Machine-learning estimates, not calculations

When Fdd2 Y3Ge5(011) on Fm-3m AgBr(100) is calculated with ML-r²SCAN+rVV10 (remark: this method failed a lab check: work of separation), the work of separation is 1.11 J/m².
When orthorhombic TiSi(001) covered by fcc Rh(111) is calculated with ML-r²SCAN+rVV10, the work of separation is 4.43 J/m².
When monoclinic BiVO4(010) covered by Chevrel-phase Mo3Te4(10-11) is calculated with ML-r²SCAN+rVV10 (remark: this method failed a lab check: work of separation), the work of separation is 0.6 J/m².
We ran ML-r²SCAN+rVV10 on hexagonal Pm(0001) covered by hexagonal C(0001) and found that its work of separation is 0.49 J/m².
We ran ML-r²SCAN+rVV10 on monoclinic BaBiO3(001) covered by orthorhombic Nb2C(011) (remark: this method failed a lab check: work of separation) and found that its work of separation is 4.09 J/m².
We ran ML-r²SCAN+rVV10 on tetragonal AgAlS2(101) covered by L10 MnPt(110) (remark: this method failed a lab check: work of separation) and found that its work of separation is 1.6 J/m².
When P6222 NbSi2(10-10) on P63/mmc Ti(10-10) is calculated with ML-r²SCAN+rVV10, the work of separation is 4.93 J/m².
When Ru(0001) on top of VN(110) (rock salt type) is calculated with ML-r²SCAN+rVV10 (remark: this method has passed no lab check, and failed one on pairs that react), the work of separation is 4.28 J/m².